Read every value below as a machine-learned estimate of what the stated method would give, not as a calculation or measurement. Some random noise has been added.

Turning to an interstitial vanadium atom at the interface between NbO and Ge(111) (remark: an idealized interface), the ML-r²SCAN interfacial segregation energy amounts to -4.11 eV.
ML-r²SCAN | Rh2Si (Co2Si type) on Si(111) with arsenic substituting for Si at the interface (remark: an idealized interface) | interfacial dopant segregation energy | -0.89 eV
If you need the interface segregation energy for a-B0.9Hf0.1O1.55 on Si(100) with an interstitial tantalum atom at the interface (remark: an idealized interface; a learned potential made the glass), ML-r²SCAN gives 0.2 eV.
Property: segregation energy (negative when the best interface site is more stable than a site inside the semiconductor); system: Mo3Si (A15) on Si(111) with a substitutional phosphorus atom at the interface (remark: an idealized interface); ML-r²SCAN value: -0.8 eV.
Property: bulk-to-interface segregation energy; system: aluminum on a host lattice site at the interface that Si(100) forms with Sc2Pt (relaxed from COD 2106085) (remark: an idealized interface); ML-r²SCAN value: -1.3 eV.
